ML-r²SCAN with HSE06 band edges predicts that ZrNi on a BP(110) substrate (remark: this method failed a lab check) has an n-type Schottky barrier height of 1.27 eV.
ML-r²SCAN+D3 predicts that melt-quenched amorphous Ge–Sb–Te–Se (9 at.% Ge, 17 at.% Sb, 29 at.% Te and 45 at.% Se) (remark: a learned potential made the glass) has a per-atom formation energy of -0.07 eV atom⁻¹.
ML-r²SCAN+rVV10 predicts that melt-quenched amorphous Ge0.684C0.095N0.221:H (5 at.% H, density 2.392 g/cm³) (remark: a learned potential made the glass) has an energy of formation ΔEf of 0.11 eV atom⁻¹.
ML-r²SCAN+rVV10 predicts that the interface between Nb(110) and Mo2N(101) (anti-anatase type) (remark: this method failed a lab check) has a work of separation of 4.64 J m-2.
ML-r²SCAN+rVV10 gives LiGaSi2O6 in Cm an effective mass of electrons of 0.50 m_e.
ML-r²SCAN+rVV10 with HSE06 band edges gives P41212 Ti5Si4(001) on Pnma CaTiO3(010) (remark: this method failed a lab check) an n-type Schottky barrier height of 0.35 eV.
ML-r2SCAN meta-GGA gives La3RhO7 in Cmcm a shear modulus of 56 GPa.
ML-r2SCAN meta-GGA gives Sr3AuGe3 in Ibam an unscreened plasma frequency of 2.22 eV.
ML-r²SCAN with HSE06's shift predicts that amorphous Si58La35Ir7 oxynitride with 38% N (remark: a learned potential made the glass; this method failed a lab check) has a predicted Tauc band gap of 4.15 eV.
ML-HSE06 hybrid DFT predicts that cubic Cr4FeLiS8 in F-43m has a high-frequency relative permittivity of 8.4.
ML-r2SCAN meta-GGA predicts that hexagonal Sc5Si3 in P6_3/mcm has a resistivity ρ at 300 K of 97 uOhm cm.
ML-r2SCAN meta-GGA gives CaCo/a-ZrO2 (remark: a learned potential made the glass; this method failed a lab check) an effective workfunction Φ_eff of 3.53 eV.
ML-HSE06 hybrid DFT gives triclinic MoZn4V2ThO14 in P-1 a predicted band gap of 4.19 eV.
ML-r2SCAN meta-GGA predicts that orthorhombic Au4Sn3In3Nb8Zr3 in Pmmm has a predicted band gap of 0.00 eV.
ML-r2SCAN meta-GGA predicts that SrZr5Sc4O17 in P21 (remark: without LO-TO splitting) has a maximum zone-center phonon frequency (no LO-TO splitting) of 752 cm^-1.
ML-HSEsol predicts that tetragonal K24BiAs7Se32 in P-42m has an E_f of -0.92 eV atom⁻¹.
ML-r2SCAN meta-GGA predicts that trigonal ordered LaYAl0.5In0.5Au6 in P-3m1 has an E_f of -0.70 eV atom⁻¹.
ML-r²SCAN+rVV10 with HSE06 band edges gives oP10-CrB4(101) on a 1:2 ordered perovskite Ba3MgNb2O9(11-20) substrate (remark: this method failed a lab check) an n-type Schottky barrier height of 0.38 eV.
ML-r²SCAN+rVV10 predicts that tetragonal GeTeSe in I4_1/a has a hole mass of 1.34 m_e.
ML-r²SCAN with HSE06's shift predicts that melt-quenched amorphous germanium hafnium oxide (Ge0.64Hf0.36O2) (remark: a learned potential made the glass; this method failed a lab check) has a predicted Tauc band gap of 4.92 eV.
ML-r2SCAN meta-GGA predicts that the monoclinic IrZnCaO5(0 1 0) surface in C2/c has an E_surf of 0.91 J m-2.
ML-r²SCANh gives ZrZn16Sn15As8P24 in P1 a predicted band gap of 1.56 eV.
ML-r2SCAN meta-GGA gives (Pb,Gd)Ox-inserted amorphous SiO2/HfO2 (inserted cations: 50% Pb, 50% Gd) (remark: a learned potential made the glass; this method failed a lab check; the HfO2 is largely crystalline) a Vth change of -0.705 V.
ML-r²SCAN+rVV10 predicts that orthorhombic AgScBaSe2S in Cmcm (temp. 300 K) has a κ_lat without phonon-isotope scattering of 1.96 W m⁻¹ K⁻¹.
ML-r²SCAN+rVV10 predicts that the (110) surface of Ce3GaO in Pm-3m has a workfunction of 2.67 eV.
ML-r²SCAN+rVV10 gives a stack of two V2PdSe6 monolayers (remark: this method failed a lab check) a work of separation of 0.378 J m-2.
ML-r²SCANh predicts that tetragonal Mg3SrSiN4 in I4_1/a (remark: without LO-TO splitting) has a maximum zone-center phonon frequency (no LO-TO splitting) of 894 cm^-1.
ML-r2SCAN meta-GGA predicts that the monoclinic HgAg2SiTe4(0 1 0) surface in Pc has an ionization potential (IP) of 5.23 eV.
ML-r2SCAN meta-GGA gives (Bi,Ca)Ox-inserted amorphous SiO2/HfO2 (inserted cations: 75% Bi, 25% Ca) (remark: a learned potential made the glass; this method failed a lab check; the HfO2 is largely crystalline) a Vth change of -0.807 V.
ML-r2SCAN meta-GGA gives the (101) surface of ZnAlCrS4 in Imma an E_surf of 0.90 J m-2.
ML-r²SCAN+rVV10 predicts that monolayer GeSe on CoSi2(110) has a rigid work of separation of 1.85 J m-2.
ML-r²SCAN+rVV10 with HSE06 band edges predicts that the interface between Ir(111) and YPO4(100) (zircon type) has an n-type Schottky barrier height of 4.24 eV.